Machine-learning estimates, not calculations

Formula	Symmetry	System	Theory	Migration barrier [eV]
SiC	P63mc	Ca migration by the interstitial mechanism, 4H, charge +2	ML-predicted r2SCAN	2.31